Cs3NaNp2Te6 (space group C2/m) | ML-r2SCAN+rVV10 shifted to the HSE06 gap | estimated absorption onset relative to the band gap: 0.099 eV
As6 Ca3 O24 Si2 Ti1 (space group P-3) | ML-r2SCAN shifted to the HSE06 gap | estimated absorption onset relative to the band gap: 0.077 eV
Br2 F3 Rb5 (space group P-31m) | ML-r2SCAN+rVV10 shifted to the HSE06 gap | estimated absorption onset relative to the band gap: 0.080 eV
Cs1 F6 Rh1 (space group I-43m) | ML-r2SCAN shifted to the HSE06 gap | estimated absorption onset relative to the band gap: 0.020 eV
F12 Sb2 Sr1 (space group P-1) | ML-r2SCAN+rVV10 shifted to the HSE06 gap | estimated absorption onset relative to the band gap: 0.246 eV
SrNiZrO6 (space group P312) | ML-r2SCAN+U shifted to the HSE06 gap | estimated absorption onset relative to the band gap: 0.078 eV
Ba1 Cl1 F5 (space group P2$_{1}$/m) | ML-r2SCAN shifted to the HSE06 gap | estimated absorption onset relative to the band gap: 0.135 eV
Be1 Ni4 O10 (space group Amm2) | ML-r2SCAN+U shifted to the HSE06 gap | estimated absorption onset relative to the band gap: 0.256 eV